# Learned estimates of DFT results for materials that may not exist

Calculations on Au-site Cd in Au2 La1 Se2 (Pnma, orthorhombic) with ML-r2SCAN with HSE06 band edges (remark: further charges may be stable) yield an ε(0/-) − E$_v$ of 0.8 eV.
With ML-r2SCAN with HSE06 band edges, we obtain for La-site Mg in Hf2 La2 O7 (Fd$\bar{3}$m, cubic) (remark: further charges may be stable) an ε(0/-) − E$_v$ of 0.8 eV.